Estimated by a model fitted to DFT

P6_3/mmc SrAgP (10-10)/F-43m GaP (110) interface; estimated r2SCAN+rVV10; work of separation: 0.68 J/m²
I4/mcm Ir3Si(001) on P-62m TaN(10-10); estimated r2SCAN+rVV10; work of separation: 4.58 J/m²